In place of calculations or measurements, all entries below give a machine-learned model's estimate of what the named method would yield. Some random noise has been added.

The predicted binding energy (positive if they attract) (between neutral defects) for a complex of a Ga-site vacancy and Ag in an interstitial position in GaAs, using ML-estimated HSE06, is 3.7 eV.
The E_bind (> 0 is attractive) for neutral pair from neutral constituents that ML-estimated HSE06 assigns to the As-W pair (As_Hf–Wᵢ) in orthorhombic hafnium oxide (HfO₂) (No. 29) is 3.2 eV.
In the case of a C_O-Hf_i pair in rutile germanium dioxide (P4_2/mnm), the pair binding energy for neutral pair from neutral constituents (> 0 is attractive) from ML-estimated HSE06 is 4.3 eV.
Property: binding energy Eb for neutral pair from neutral constituents (positive means attraction); system: F on O's site next to interstitial F in InGaZnO4 (P2/m, an ordered alloy); ML-estimated HSE06 value: about 2.7 eV.
The table lists the ML-estimated HSE06 association energy (neutral pair from neutral constituents, positive = bound) for interstitial Al next to interstitial Al in h-BN (P63/mmc) as 2.7 eV.
The binding energy of the complex for neutral defects (positive if bound) for a nearest-neighbor V_Ga–Cd_Ga pair in cubic GaAs, according to ML-estimated HSE06, is about 0.45 eV.
ML-estimated HSE06 | the Cl_Sb-Ti_Ga associate in zinc-blende gallium antimonide (F-43m, cubic) | binding energy (positive if they attract) (between neutral defects) | about 0.8 eV
Going by ML-estimated HSE06, the binding energy (positive if they attract) (between neutral defects) for Ni on Si's site next to interstitial Cr in 4H-SiC (P63mc) should be 4.0 eV.
The ML-estimated HSE06 E_bind for neutral pair from neutral constituents (> 0 is attractive) for a nearest-neighbor Sb_Be–Mo_Be pair in wurtzite BeO (P63mc) is 0.8 eV.
For the tellurium–tellurium complex (Te_O–Te_O) in hexagonal La2O3 (No. 164), we find the ML-estimated HSE06 pair binding energy (positive = bound) for neutral pair from neutral constituents to be -1.29 eV.
For a system consisting of the cobalt interstitial paired with the vanadium interstitial in ceria (CeO2), the ML-estimated HSE06 binding energy (neutral defects, > 0 is attractive) is about 0.4 eV.
For C on the Se sublattice immediately neighbouring the Cu adatom in 1L-WSe2, the ML-estimated HSE06 defect-pair binding energy (all species neutral, positive for attraction) is 2.21 eV.
The ML-estimated HSE06 result for the association energy (neutral defects, positive = bound) of the Se_S-Au_i complex in 2H-MoS2 is 0.1 eV.
